# Predictions of a model fitted to DFT for materials that may not exist

TiMn7SnP14 (Immm, orthorhombic) was studied in ML-HSE, where its estimated energy band gap equals 0.00 eV.

Within ML-HSE, Ti14NiGe2Pd7Se32 (R3m, rhombohedral) is found to have an estimated energy band gap of 0.07 eV.

Bi2Si2O7 (P21, monoclinic) was studied in ML-HSE, where its estimated energy band gap equals 4.52 eV.

Within ML-HSE, LiCaOsSiO6 (P21) is found to have an estimated energy band gap of 2.36 eV.

Within ML-HSE, Li3Mn3O8 (R-3m, rhombohedral) is found to have an estimated energy band gap of 0.00 eV.

Within ML-HSE, YSc(AsO4)2 (I-4m2) is found to have an estimated energy band gap of 5.92 eV.

K3RbY4O8 (C2/c, monoclinic) was studied in ML-GW (G0W0 from r2SCAN), where its estimated energy band gap equals 6.18 eV.

ordered Mg0.8Cd0.2Se (R3m, rhombohedral) was studied in ML-HSE, where its estimated energy band gap equals 2.66 eV.

Li2Cr2O7 (P-1, triclinic) was studied in ML-HSE, where its estimated energy band gap equals 3.89 eV.

Within an ML model of an optimally tuned hybrid with spin-orbit coupling, SbOF (Pnma, orthorhombic) is found to have an estimated energy band gap of 5.24 eV.

Within ML-HSE, LiSr3SbO6 (R-3c, rhombohedral) is found to have an estimated energy band gap of 5.09 eV.

Within ML-HSE06+D3, AlIn3Ga4S11 (P1) is found to have an estimated energy band gap of 2.57 eV.

CuScSnTe3 (Pnma, orthorhombic) was studied in ML-HSE, where its estimated energy band gap equals 0.91 eV.

Within ML-HSE, Ti8Sn3Ru6O24 (P6mm, hexagonal) is found to have an estimated energy band gap of 1.36 eV.

Within ML-HSE, Ca4Al6PoO12 (I-43m, cubic) is found to have an estimated energy band gap of 3.74 eV.

Cs2Rb2RhO4 (C2/m) was studied in ML-HSE, where its estimated energy band gap equals 2.28 eV.

NH4(HCl)7Cl (P21/c) was studied in ML-HSE, where its estimated energy band gap equals 5.91 eV.

Within ML-HSE, V12Br25 (P21/m) is found to have an estimated energy band gap of 1.81 eV.

Within ML-HSE, Na3NdBi2Te2Se4 (P-1, triclinic) (remark: 4f levels left out) is found to have an estimated energy band gap of 1.90 eV.

Within ML-HSE, Ca4Mg2GeSi3O14 (Cm, monoclinic) is found to have an estimated energy band gap of 6.01 eV.

FrBeB7H11 (C2221, orthorhombic) was studied in ML-HSE, where its estimated energy band gap equals 6.01 eV.

Within ML-HSE, AgCrO4 (P-1) is found to have an estimated energy band gap of 1.66 eV.

Sr2OS (P4/nmm, tetragonal) was studied in ML-DD-RSH-CAM with spin-orbit coupling, where its estimated energy band gap equals 4.86 eV.

Within ML-HSE, Na2BiSbS4 (P21/m, monoclinic) is found to have an estimated energy band gap of 1.67 eV.

Cs6NpO6 (R-3, rhombohedral) was studied in ML-HSE, where its estimated energy band gap equals 3.48 eV.

Within ML-HSE, BaCr6Te8 (R-3, rhombohedral) is found to have an estimated energy band gap of 0.00 eV.

Within ML-HSE, Rb2NaRu3Br12Cl2 (P-1, triclinic) is found to have an estimated energy band gap of 0.71 eV.

Cs3Zr2V3CuS13 (P4mm, tetragonal) was studied in ML-HSE, where its estimated energy band gap equals 1.27 eV.

BaSrCuN2 (Cmmm, orthorhombic) was studied in ML-HSE, where its estimated energy band gap equals 0.00 eV.

Sr2NiF6 (P42/mnm, tetragonal) was studied in ML-HSE, where its estimated energy band gap equals 6.54 eV.

As23Te2Se24I23 (P1, triclinic) was studied in ML-HSE06+D3, where its estimated energy band gap equals 1.28 eV.

C10H12AgN7O3 (P-1, triclinic) was studied in ML-HSE, where its estimated energy band gap equals 3.76 eV.